Estimated by a model fitted to DFT

An iron atom occupying a hafnium lattice site adjacent to an arsenic atom occupying an oxygen lattice site in monoclinic hafnia (space group P2$_{1}$/c) was studied in ML-predicted HSE, where its association energy for (As$_{\mathrm{O}}$-Fe$_{\mathrm{Hf}}$)$^{6+}$ from As$_{\mathrm{O}}^{5+}$ + Fe$_{\mathrm{Hf}}^{+}$ (energy cost of separating the pair) equals 2.22 eV.
Li migration by the vacancy mechanism in SiC (space group F-43m) (3C, on Si's site, paired with a vacancy of Si, charge +1) was studied in ML-HSE, where its migration barrier equals 5.02 eV.